tetragonal Sn₂MnNa₂O₇ (P-42₁m)
functional: ML-r2SCAN+U and HSE06
elastic modulus c44: 28 GPa

Sr6CoN5 (P63/mcm)
functional: ML-DFT (r2SCAN)
elastic modulus c44: 27 GPa

orthorhombic GaMg₅Cs₆ (Cmmm)
functional: ML-DFT (r2SCAN)
elastic modulus c44: 3 GPa

Sc5In2Se4 (P-3m1)
functional: ML-r2SCAN+rVV10
elastic modulus c44: 38 GPa

Ru2GeP (P21/m)
functional: ML-DFT (r2SCAN)
elastic modulus c44: 115 GPa

P7H12IrNOF9 (P-1)
functional: ML-r2SCAN+rVV10
elastic modulus c44: 6 GPa

cubic GaV₆P (Pm-3)
functional: ML-DFT (r2SCAN)
elastic modulus c44: 81 GPa

tetragonal Au₃FeSc₂ (I4/mmm)
functional: ML-DFT (r2SCAN)
elastic modulus c44: 46 GPa

triclinic InAu₃F₈ (P1)
functional: ML-DFT (r2SCAN)
elastic modulus c44: 13 GPa

tetragonal RhBa₂H₆ (I4/mmm)
functional: ML-DFT (r2SCAN)
elastic modulus c44: 27 GPa

triclinic W₅Li₁₂O₁₇ (P-1)
functional: ML-r2SCAN+U
elastic modulus c44: 61 GPa

SeCuRhPd (Pmmm)
functional: ML-DFT (r2SCAN)
elastic modulus c44: 50 GPa

Ba2AuGa5 (Cmcm)
functional: ML-DFT (r2SCAN)
elastic modulus c44: 27 GPa

tetragonal Sr₈La₈Ge₅Bi₆Sb (I-4m2)
functional: ML-r2SCAN+rVV10
elastic modulus c44: 24 GPa

orthorhombic As₃P (Cmcm)
functional: ML-DFT (r2SCAN)
elastic modulus c44: 21 GPa

orthorhombic AgPdHf (Cmcm)
functional: ML-DFT (r2SCAN)
elastic modulus c44: 58 GPa

Pd2RhZn9 (P4/mmm)
functional: ML-DFT (r2SCAN)
elastic modulus c44: 79 GPa

K2SnBr6 (P3)
functional: ML-r2SCAN+rVV10
elastic modulus c44: 8 GPa

tetragonal Au₂V₆O (I4/mmm)
functional: ML-DFT (r2SCAN)
elastic modulus c44: 83 GPa

tetragonal Pt₂PdGa (P4/mmm)
functional: ML-DFT (r2SCAN)
elastic modulus c44: 86 GPa

tetragonal Ga₂VZr (P4/mmm)
functional: ML-DFT (r2SCAN)
elastic modulus c44: 100 GPa

tetragonal Co₅Mg₂GeB₂ (P4/mbm)
functional: ML-DFT (r2SCAN)
elastic modulus c44: 122 GPa

orthorhombic Zn₅NbTi₆ (Cmmm)
functional: ML-DFT (r2SCAN)
elastic modulus c44: 88 GPa

orthorhombic RhCa₃ (Cmcm)
functional: ML-DFT (r2SCAN)
elastic modulus c44: 17 GPa